Estimates, from a fitted model

Chapter 3 focuses on CsLa2S4 [Fd-3m], with an ML-estimated lattice parameter a of 14.46 Å.
Chapter 3 focuses on Bi2Te0.92S2.08, with an ML-estimated band-gap energy of 0.25 eV.
Chapter 3 focuses on GeSbS, with an ML-estimated Debye temperature of 237 K.
Chapter 3 focuses on CsPbBr1.54I1.46, with an ML-estimated band-gap energy of 2.4 eV.
Chapter 3 focuses on HfNi5, with an ML-estimated hardness of 6.8 GPa.
Chapter 3 focuses on CsRb3Se2, with an ML-estimated thermal conductivity of 0.51 W/(m K).
Chapter 3 focuses on Ce3InGa2H7S2, with an ML-estimated direct gap of 1.8 electron-volts.
Chapter 3 focuses on NaNb3(SeO6)2, with an ML-estimated band-gap energy of 3.5 eV.
Chapter 3 focuses on MgNb6SnPb2O21, with an ML-estimated dielectric constant of 57.
Chapter 3 focuses on AlS4Sb2Cl, with an ML-estimated band-gap energy of 1.9 eV.
Chapter 3 focuses on CoC2(ON)2, with an ML-estimated bulk modulus K of 42.6 GPa.
Chapter 3 focuses on TlBi0.37Sb0.63Te2 (R-3m), with an ML-estimated work function of 4.27 electron-volts.
Chapter 3 focuses on Li8V6O19, with an ML-estimated thermal conductivity of 2.38 W/(m K).
Chapter 3 focuses on CeSnGe, with an ML-estimated hardness of 1.1 GPa.
Chapter 3 focuses on ScSi3, with an ML-estimated Hill shear modulus of 71 gigapascals.
Chapter 3 focuses on Sb1.54Bi0.46Se2.8S0.2, with an ML-estimated band-gap energy of 1.3 eV.